MnTa2S (space group Cmcm) by ML-DFT-r2SCAN -> elastic modulus (E) 184 GPa
GaPt4Co4 (space group I4/mmm) by ML-DFT-r2SCAN -> elastic modulus (E) 209 GPa